{"compound": "ZnS0.875Se0.125/In0.125Ga0.875As0.25P0.75 on Zn0.625Cd0.375Se(001)", "method": "ML-HSE06+SOC", "remark": "this method failed a lab check", "valence-band edge of ZnS0.875Se0.125 above that of In0.125Ga0.875As0.25P0.75 [eV]": -0.93}
{"compound": "Si0.65625Ge0.21875Sn0.125/Ge0.03125Si0.96875 heterojunction, coherently strained to (001)-oriented Si0.75Ge0.25", "method": "ML-HSE06+SOC", "remark": "this method failed a lab check", "valence-band edge of Si0.65625Ge0.21875Sn0.125 above that of Si0.96875Ge0.03125 [eV]": 0.53}
{"compound": "In0.0625Ga0.9375As/In0.6875Ga0.3125P on GaAs(001)", "method": "ML-HSE06+SOC", "remark": "this method failed a lab check", "valence-band edge of In0.0625Ga0.9375As above that of In0.6875Ga0.3125P [eV]": 0.42}
{"compound": "Al0.5625In0.4375N/Mg0.25Cd0.125Zn0.625O on Al0.5Ga0.5N(10−10)", "method": "ML-HSE06+SOC", "remark": "this method failed a lab check", "valence-band edge of Al0.5625In0.4375N above that of Mg0.25Cd0.125Zn0.625O [eV]": 0.14}
{"compound": "Ga0.9375In0.0625Sb/Al0.8125Ga0.1875As0.4375Sb0.5625 heterojunction, coherently strained to (001)-oriented GaSb", "method": "ML-HSE06+SOC", "remark": "this method failed a lab check", "valence-band edge of In0.0625Ga0.9375Sb above that of Al0.8125Ga0.1875As0.4375Sb0.5625 [eV]": 0.51}
{"compound": "ZnS/Zn0.375Cd0.1875Mg0.4375Se heterojunction, coherently strained to (001)-oriented InP", "method": "ML-HSE06+SOC", "remark": "this method failed a lab check", "valence-band edge of ZnS above that of Zn0.375Cd0.1875Mg0.4375Se [eV]": 0.13}
{"compound": "GaAs/GaAs0.3125Sb0.6875 on GaAs(110)", "method": "ML-HSE06+SOC", "remark": "this method failed a lab check", "valence-band edge of GaAs above that of GaAs0.3125Sb0.6875 [eV]": -0.89}
{"compound": "InSb0.0625As0.9375/In0.5Al0.5As0.5Sb0.5 heterojunction, coherently strained to (001)-oriented InAs", "method": "ML-HSE06+SOC", "remark": "this method failed a lab check", "valence-band edge of InAs0.9375Sb0.0625 above that of In0.5Al0.5As0.5Sb0.5 [eV]": -0.06}